crystal & symmetry & theory & shear modulus of elasticity [GPa] \\
\hline
Ge$_{4}$InLu$_{4}$Pd$_{2}$ & C2/m & ML-r²SCAN & 56 \\
BaO$_{4}$Sr$_{2}$ & R-3m & ML-r2SCAN+U+rVV10 & 40.1 \\
Os$_{10}$RuTa$_{3}$W & C2 & ML-r²SCAN & 186 \\
Cs$_{2}$Te$_{9}$Ti$_{2}$ & R3 & ML-r2SCAN+rVV10 & 9.4 \\
TiZr & Pnma & ML-r²SCAN & 42.4 \\
B$_{4}$Fe$_{3}$Ge$_{3}$Nd$_{3}$V$_{3}$ & Fmmm & ML-r²SCAN & 83 \\
In$_{7}$Pt$_{4}$Tl & Fm-3m & ML-r2SCAN+rVV10 & 25.8 \\
Ag2AlLuO4 & I-4 & ML-r2SCAN+rVV10 & 20.1 \\
Ti2PtAl3 & R-3m & ML-r²SCAN & 97 \\
WUO6 & Amm2 & ML-r²SCAN & 53 \\
LaGaSe2 & Pm & ML-r²SCAN & 38.4 \\
Zn2Sn5Pb5 & Pmmm & ML-r²SCAN & 10.1 \\
Ba2Dy4Zn6Si10P & Imm2 & ML-r²SCAN & 52 \\
Cs$_{3}$NbO$_{24}$Os$_{3}$Pa$_{4}$Rb & Imma & ML-r²SCAN & 63 \\
CoMo$_{3}$NPt & P-62c & ML-r²SCAN & 133 \\
O$_{4}$WZn & Cmcm & ML-r2SCAN+U+rVV10 & 36.0 \\